| Formula | Symmetry | Theory | Remark | Result |
|---|---|---|---|---|
| orthorhombic Lu₂Si₂S₇ | Imma | ML-r2SCAN, without spin-orbit coupling, over all directions | - | effective mass of electrons 0.66 mₑ |
| non-crystalline Y-Ga-Hf-O (cation ratio Y:Ga:Hf = 51:36:13) | - | ML-r2SCAN with HSE06's shift | a learned potential made the glass; this method failed a lab check | predicted band gap energy by the Tauc method 4.88 eV |